Formula	Method	Remark	Work of separation [J/m²]
cubic SrF2(111) deposited on orthorhombic YGe3(001)	ML-r²SCAN+rVV10	this method failed a lab check	0.67
orthorhombic TiSi(110) deposited on tetragonal Hf2Si(101)	ML-r²SCAN+rVV10	this method failed a lab check	3.28
hexagonal NbN(10-10) deposited on cubic SrF2(111)	ML-r²SCAN+rVV10	this method failed a lab check	0.57
orthorhombic Ni2Si(001) deposited on cubic CsAu(110)	ML-r²SCAN+rVV10	this method failed a lab check	1.35
cubic ThN(111) deposited on tetragonal BiOCl(001)	ML-r²SCAN+rVV10	this method failed a lab check	1.45
tetragonal BiOF(001) deposited on cubic Mo(110)	ML-r²SCAN+rVV10	this method failed a lab check	1.24
hexagonal In2Se3(10-10) deposited on tetragonal TiH2(101)	ML-r²SCAN+rVV10	this method failed a lab check	0.87
cubic BeS(110) deposited on TiO2(101) (I41/amd)	ML-r²SCAN+rVV10	this method failed a lab check	0.75
Cmcm ZrSi2(021) on P42/mnm SnO2(100)	ML-r²SCAN+rVV10	this method failed a lab check	2.18
orthorhombic VB(010) deposited on tetragonal TiAl(110)	ML-r²SCAN+rVV10	this method failed a lab check	4.50
cubic Co2MnSi(110) deposited on rhombohedral MgAl2Se4(0001)	ML-r²SCAN+rVV10	this method failed a lab check	0.47
hexagonal HfB2(0001) deposited on cubic MgPd(110), fit 3	ML-r²SCAN+rVV10	this method failed a lab check	3.65